Values estimated by a neural network for real and hypothetical materials (not calculations).

Task: estimate the ML-r2SCAN result for Mg4NbZn2Ga2Cu (Cmmm).
Answer: formation energy -0.1 eV/atom